Learned estimates of DFT results for real and hypothetical materials (not first-principles results).

crystal; space group; system; functional; result
CaLa2O4; No. 4; -; ML-DFT (r2SCAN); direction-averaged phonon thermal conductivity of the isotopically pure crystal at 300 K from the Boltzmann transport equation with r2SCAN 1.98 W m-1 K-1
CaIr2P2; P3221; temperature: 300; ML-DFT (r2SCAN); direction-averaged phonon thermal conductivity of the isotopically pure crystal at 300 K from the Boltzmann transport equation with r2SCAN 5.3 W m-1 K-1
SrLaOP; No. 160; evaluated at temperature T = 300 K; ML-DFT (r2SCAN); isotopically pure κph 5.2 W m-1 K-1
SrLaO3; No. 14; temperature: 300; ML-DFT (r2SCAN); direction-averaged phonon thermal conductivity of the isotopically pure crystal at 300 K from the Boltzmann transport equation with r2SCAN 1.90 W m-1 K-1